Machine-learning estimates, not calculations

ML-predicted HSE06 gives Sn on the Zn sublattice as a nearest neighbour of one C atom in place of a host O atom in wurtzite ZnO (P63mc) (remark: shallow levels aren't counted) a thermodynamic +2/+1 level above the valence band of 0.73 eV. ML-predicted HSE06 predicts that the Zn_Ge-Fe_i pair in rutile GeO2 (remark: shallow levels aren't counted) has a location of ε(+2/+1) above the valence band edge of 0.28 eV. estimated HSE06 gives a C_As substitution next to a Li atom occupying an Al site in zinc-blende AlAs (remark: shallow levels aren't counted) a location of ε(0/-1) above the valence band edge of 0.13 eV. surrogate HSE06 predicts that the N vacancy directly beside a single P atom replacing Al in 2H-AlN (remark: shallow levels aren't counted) has a +1/0 charge-state transition energy above the VBM of 3.83 eV.